A fitted model's guesses for real and hypothetical materials (not calculations)

Crystal & Functional & Unrelaxed work of separation [J/m²] \\
\hline
NiTe$_2$/WSSe monolayer (Se side down) contact & ML-r²SCAN+rVV10 & 0.30 \\